- silicon boron calcium titanium oxide glass (B/(Si+B+Ca+Ti) = 0.16, Ca/(Si+B+Ca+Ti) = 0.13, Ti/(Si+B+Ca+Ti) = 0.12): ML-r2SCAN meta-GGA (remark: a learned potential made the glass) static dielectric constant 5.96
- RhSr2SbO6 (#14): ML-HSE06 hybrid DFT predicted band gap 2.15 eV